Estimates, from a fitted model

# ML-estimated thermal conductivity [W/(m K)]; ML-estimated tensile modulus [GPa]; ML-estimated Debye characteristic temperature [K]; ML-estimated volume per atom [Å³/atom]; ML-estimated highest phonon frequency ω_max [cm-1]
KSe0.03S0.97: 1.10 23.7 233 31.2 441
tin gold iodide Sn2AuI7: 0.403 16.2 103 39.4 188
yttrium lead telluride Y0.3Pb0.7Te: 1.08 59 176 32.7 87.7
BeAl1.977Te0.023O4: 24.1 381 996 8.24 901
YbSiSe3 [R-3, rhombohedral]: 1.39 52 205 25.5 463
CsRbSrNbF9: 0.73 37.9 226 17.86 633
cobalt vanadium sulfide CoV4S8: 2.70 109 380 16.33 417
potassium silver sulfide KAg3S2: 0.470 37.3 190 22.2 251
Cu0.4Fe0.6GeO3: 4.74 131 465 11.39 851
Pb3SF10: 0.53 33.3 187 15.56 741
ScBS3: 5.4 77 379 18.99 902
CaMg(GeO3)2: 5.4 154 519 11.73 878
K5GeP3: 1.25 26.2 232 29.9 368
Sr(HO)2: 8.1 48.4 337 11.96 3942
silver manganese oxide Ag2Mn3O7: 2.49 98 340 11.36 679
SbGeI: 1.72 32.1 165 33.5 252